Machine-learning estimates, not calculations

1. VP (101̄0) (P6₃/mmc)/ZrSiS (001) (P4/nmm) interface: ML-predicted r2SCAN+rVV10 interfacial work of separation 0.5 J/m²
2. Dy (0001) (P6₃/mmc)/Ti₂C (100) (Fd3̄m) interface: ML-predicted r2SCAN+rVV10 interfacial work of separation 2.7 J/m²
3. Zr₂Ni (110) (I4/mcm)/Ti₂O (011̄1) (P3̄m1) interface: ML-predicted r2SCAN+rVV10 interfacial work of separation 3.2 J/m²
4. B₁₃C₂ (0001) (R3̄m)/K₂SO₄ (100) (Pnma) interface: ML-predicted r2SCAN+rVV10 (remark: this method failed a lab check: work of separation) interfacial work of separation 0.6 J/m²
5. LaNi₂ (111) (Fd3̄m)/HoHg (100) (Pm3̄m) interface: ML-predicted r2SCAN+rVV10 interfacial work of separation 2.6 J/m²
6. Fm-3m Cu(100) on Pna21 MgSiN2(010): ML-predicted r2SCAN+rVV10 (remark: this method failed a lab check: work of separation) interfacial work of separation 1.7 J/m²
7. GeS (001) (Pnma)/SrF₂ (111) (Fm3̄m) interface: ML-predicted r2SCAN+rVV10 interfacial work of separation 0.2 J/m²
8. Fd-3m LiGa(100) on P63/mmc V2GaC(0001): ML-predicted r2SCAN+rVV10 interfacial work of separation 2.9 J/m²
9. CaTi₂O₄ (010) (Cmcm)/B₆P (0001) (R3̄m) interface: ML-predicted r2SCAN+rVV10 (remark: this method failed a lab check: work of separation) interfacial work of separation 3.5 J/m²
10. WB₂ (0001) (P6₃/mmc)/Sr₂NI (0001) (R3̄m) interface: ML-predicted r2SCAN+rVV10 (remark: this method failed a lab check: work of separation) interfacial work of separation 0.6 J/m²
11. Os (0001)/Al-terminated AlB₂ (0001): ML-predicted r2SCAN+rVV10 (remark: this method has passed no lab check, and failed one on pairs that react) interfacial work of separation 4.3 J/m²
12. GaAs (100) (F4̄3m)/BaSnO₃ (100) (Pm3̄m) interface: ML-predicted r2SCAN+rVV10 interfacial work of separation 1.5 J/m²
13. KCuO₂ (110) (Cmcm)/4H SiC (0001)A interface: ML-predicted r2SCAN+rVV10 interfacial work of separation 3.1 J/m²
14. YH₂ (111) (Fm3̄m)/Hf₂S (101̄0) (P6₃/mmc) interface: ML-predicted r2SCAN+rVV10 interfacial work of separation 1.5 J/m²
15. ZnS (111)B (F4̄3m)/GaP (111)B (F4̄3m) interface: ML-predicted r2SCAN+rVV10 interfacial work of separation 1.3 J/m²
16. PdCoO₂ (0001) (R3̄m)/NaCl (100) (Fm3̄m) interface: ML-predicted r2SCAN+rVV10 (remark: this method failed a lab check: work of separation) interfacial work of separation 1 J/m²
17. TaO₂ (110) (P4₂/mnm)/Ta₂Ni (110) (I4/mcm) interface: ML-predicted r2SCAN+rVV10 interfacial work of separation 3.3 J/m²
18. Cu (100) (Fm3̄m)/CdAs₂O₆ (101̄2) (P3̄1m) interface: ML-predicted r2SCAN+rVV10 (remark: this method failed a lab check: work of separation) interfacial work of separation 1.5 J/m²
19. InTe (100) (Fm3̄m)/Ru (0001) (P6₃/mmc) interface: ML-predicted r2SCAN+rVV10 interfacial work of separation 2.1 J/m²
20. Cmcm TiSi2(010) on Pnma Sr3GeO(010): ML-predicted r2SCAN+rVV10 (remark: this method failed a lab check: work of separation) interfacial work of separation 1.5 J/m²
21. SrGa₄ (103) (I4/mmm)/TiN (100) (Fm3̄m) interface: ML-predicted r2SCAN+rVV10 interfacial work of separation 0.9 J/m²
22. NdScO₃ (100) (Pnma)/LaSF (001) (P4/nmm) interface: ML-predicted r2SCAN+rVV10 interfacial work of separation 0.9 J/m²
23. Ba₂ZnN₂ (101) (I4/mmm)/Ag₂GeS₃ (100) (Cmc2₁) interface: ML-predicted r2SCAN+rVV10 interfacial work of separation 1 J/m²
24. CaAg (010) (Cmcm)/TmTl (111) (Pm3̄m) interface: ML-predicted r2SCAN+rVV10 interfacial work of separation 1.6 J/m²